These calculated values have been blurred a little, so none is exact.

[approximate r²SCAN] The activation barrier for 3D migration (upper bound) for beryllium hopping between interstitial positions in α-quartz GeO2 (doubly positive) is about 1.48 eV.
The table lists the approximate r²SCAN activation barrier for 3D migration (upper bound) for chromium hopping between interstitial positions in hexagonal La2O3 (triply positive, unpaired electrons: 3) (remark: The lowest form's or the saddle's largest moves, in the smaller cell and then in HSE06, add up to over 0.8 Å, so HSE06's value is less sure) as 2.52 eV.
The approximate r²SCAN prediction for the activation barrier for 3D migration (upper bound) of silicon hopping between interstitial positions in orthorhombic F3Y (net charge 0) is about 0.68 eV.
This section concerns S migration by the vacancy mechanism in TiO2 (P42/mnm, rutile, on O's site, paired with a vacancy of O, charge +2), whose activation barrier for 3D migration (upper bound) in approximate r²SCAN is about 1.6 eV.
The approximate r²SCAN result for the upper-bound migration energy Em parallel to the (0 0 1) plane of carbon hopping between interstitial positions in θ-Al2O3 (doubly negative) is about 3.27 eV.
Applied to silver hopping between interstitial positions in wurtzite AlN (singly positive), approximate r²SCAN gives the activation barrier for 3D migration (upper bound) as about 1.95 eV.
If approximate r²SCAN is used for lithium hopping between interstitial positions in rutile O2Ti (singly positive) (remark: The lowest form's or the saddle's largest moves, in the smaller cell and then in HSE06, add up to over 0.8 Å, so HSE06's value is less sure), the resulting activation barrier for 3D migration (upper bound) is about 1.44 eV.
For diffusion of oxygen-site nitrogen via oxygen vacancies in hexagonal La2O3 (singly negative) (remark: At the highest saddle the closed shell isn't the lowest electronic state), the activation barrier for 3D migration (upper bound) at the approximate r²SCAN level of theory is 2.01 eV.
Note on zinc hopping between interstitial positions in rutile GeO2 (doubly positive): activation barrier for 3D migration (upper bound) with approximate r²SCAN is 2.3 eV.
Approximate r²SCAN puts the upper-bound migration energy Em parallel to the (0 1 0) plane for titanium hopping between interstitial positions in ordered ferroelectric Hf0.5Zr0.5O2 (net charge +4) (remark: The lowest form's or the saddle's largest moves, in the smaller cell and then in HSE06, add up to over 0.8 Å, so HSE06's value is less sure) at 2.60 eV.
The value we adopt for the approximate r²SCAN activation barrier for 3D migration (upper bound) of H migration by the interstitial mechanism in HfZrO4 (Pc, ordered ferroelectric, charge -1) is about 1.59 eV.
For the activation barrier for 3D migration (upper bound) for Ca migration by the interstitial mechanism in YF3 (Pnma, orthorhombic, charge +2), the approximate r²SCAN value is about 1.74 eV.
The short answer is that the approximate r²SCAN upper-bound migration energy Em parallel to the (0 1 0) plane for copper hopping between interstitial positions in polar orthorhombic HfO2 (doubly positive, unpaired electrons: 1) is about 2.48 eV.
Approximate r²SCAN | Cu migration by the interstitial mechanism in SnO2 (P42/mnm, rutile, charge +2, unpaired electrons: 1) | activation barrier for 3D migration (upper bound) | 2.14 eV
